Estimates from a network trained on simulations for materials that may not exist (not first-principles results).

ML-r2SCAN+rVV10 with HSE06 band edges run on tetragonal Mo3B2(100) on top of NaCl-type NaI(100) (remark: this method failed a lab check) finished: n-type barrier height = 1.2 eV
ML-r2SCAN+rVV10 with HSE06 band edges run on cubic TiN(100) on top of cubic LaAlO3(100) (remark: this method failed a lab check) finished: n-type barrier height = 0.5 eV
ML-r2SCAN+rVV10 with HSE06 band edges run on I-4 Ni3P(110) on Pnma CaSnO3(010) (remark: this method failed a lab check) finished: n-type barrier height = 1.3 eV
ML-r2SCAN+rVV10 with HSE06 band edges run on TiSi2(001) (Fddd) on top of orthorhombic PbO(100) (remark: this method failed a lab check) finished: n-type barrier height = 0.4 eV